AlBe3PdRh4Si (space group R3m, no. 160)
functional: ML-r2SCAN
compression modulus: 221 GPa

Sn7Te6 (space group P-1), (110) surface
functional: an ML model of the study of adsorption in HSE06 (starting from r2SCAN's structures)
HSE06 ΔE_ads(H): 0.6 eV

KLaGeC4N8 (space group P21212, no. 18)
functional: ML-r2SCAN
ε∞: 3.2

HfCe2Ca3As6 (space group C2/m, no. 12)
functional: ML-r2SCAN+rVV10
electron band mass: 10 m0